Surrogate-model predictions

## zinc-blende ZnSe (F-43m), single Li atom replacing Zn adjacent to a single Li interstitial
surrogate HSE06 results
binding energy (positive if they attract) (Fermi level at the conduction band's bottom): 0.61 eV

## zinc-blende ZnS (F-43m), S on Zn's site next to interstitial Zn
ML-estimated HSE06 results
E_B (neutral): 3.2 eV

## GaSb (F-43m), Sn migration by the vacancy mechanism, zinc-blende, on Ga's site, paired with a vacancy of Ga, charge 0
ML-r2SCAN results
migration barrier: 1.75 eV

## wurtzite BeO (P63mc), Cl_O-Nb_Be complex
surrogate HSE06 results
remark: shallow levels aren't counted
thermodynamic charge transition level (-1/-2) from the valence band: 8.08 eV